Rough figures, taken from calculations and perturbed at random.

According to approximate r²SCAN+rVV10, the unrelaxed work of separation for monolayer GaS in contact with TiSe₂ equals 0.1 J/m².
Turning to Ni₂Si(001) on Yb(100), the approximate r²SCAN+rVV10 work of separation amounts to 3.21 J/m².
Within approximate r2SCAN, the segregation energy at the deepest site for Ba solute in Ir at 750 K comes to -3.98 eV.
The value we adopt for the approximate r2SCAN free energy of segregation to grain boundaries of Ag solute in Ni at 700 K is about -0.52 eV.
[approximate r²SCAN+rVV10 with HSE06 band edges] The valence offset (film less substrate) for the SrMg₂Sb₂(0001)/NiF₂(101) heterointerface is 3.8 eV.
[approximate r2SCAN] The solute-vacancy binding energy (positive if they attract) for V_Ni-mediated Re_Ni diffusion in fcc Ni is 0.12 eV.
System: YPO₄(100) covered by Co(0001) (remark: this method failed a lab check: a work of adhesion's change between two substrates); functional: approximate r²SCAN+rVV10; work of separation: 0.5 J/m².
With exchange and correlation described by approximate r2SCAN, the segregation energy per defect for a Σ9(114) grain boundary in W with N at interstitial site 1 is -2.10 eV.
